Estimated by a model fitted to DFT

| crystal | symmetry | case | theory | result |
|---|---|---|---|---|
| monoclinic HfO2 | - | N_i-N_i complex | ML-HSE06 | Fermi-level-dependent binding energy at the conduction band's bottom -1.05 eV |
| 4H-SiC | - | Cr atom at an interstitial site beside a V_C vacancy | estimated HSE06 | reaction energy gain for v_C(0) + Cr_i(0) → v_C–Cr_i(0) 3.79 eV |
| alpha-Al2O3 | R-3c | first-neighbour pair formed by the Ge_Al substitutional defect and the Ni_Al substitutional defect | ML-predicted HSE06 | complex binding energy with E_F at the conduction band's bottom -0.98 eV |